the NiAl (110)–Pt<sub>2</sub>Si (100) interface was studied in ML-r2SCAN+rVV10 (remark: this method failed a lab check), where its work of separation equals 3.19 J/m². the Au (111)–CaZrO<sub>3</sub> (001) interface was studied in ML-r2SCAN+rVV10 (remark: this method failed a lab check), where its work of separation equals 0.84 J/m². Within ML-r2SCAN+rVV10, TiN(001) on LiGaO2(100) (β-NaFeO2 structure) (remark: this method failed a lab check) is found to have a work of separation of 1.96 J/m². the Cu (111)–Mo<sub>2</sub>C (111) interface was studied in ML-r2SCAN+rVV10 (remark: this method failed a lab check), where its work of separation equals 3.10 J/m². Au(001) on Y2Si2O7(111) (thortveitite structure) was studied in ML-r2SCAN+rVV10 (remark: this method failed a lab check), where its work of separation equals 0.70 J/m². Sr(111) on Si3N4(10−10) (β-silicon nitride structure) was studied in ML-r2SCAN+rVV10 (remark: this method failed a lab check), where its work of separation equals 2.42 J/m². Within ML-r2SCAN+rVV10, the Sr (111)–Ti<sub>5</sub>Si<sub>3</sub> (10−10) interface (remark: this method failed a lab check) is found to have a work of separation of 1.81 J/m². the Na (110)–CaWO<sub>4</sub> (112) interface was studied in ML-r2SCAN+rVV10 (remark: this method failed a lab check), where its work of separation equals 0.57 J/m². Ag(001) on BeO(10−10) (wurtzite structure) was studied in ML-r2SCAN+rVV10 (remark: this method failed a lab check), where its work of separation equals 0.56 J/m². Within ML-r2SCAN+rVV10, the Tl (0001)–Hf-ended SrHfO<sub>3</sub> (101) interface (remark: this method failed a lab check) is found to have a work of separation of 0.66 J/m². TiAl(101) on C-ended MoC(0001) (tungsten carbide structure) was studied in ML-r2SCAN+rVV10 (remark: this method failed a lab check), where its work of separation equals 6.35 J/m². Within ML-r2SCAN+rVV10, the W (110)–B-ended MoB<sub>2</sub> (0001) interface (remark: this method failed a lab check) is found to have a work of separation of 5.40 J/m².